A fitted model's guesses for known or invented materials (not first-principles results)

crystal & symmetry & method & average electron effective mass [m_0] \\
\hline
trigonal PaZrAt6 & P-31m, #162 & ML-r2SCAN+rVV10 & 2.05 \\
BaSnVF6 & P63/m & ML-r2SCAN+U & 0.85 \\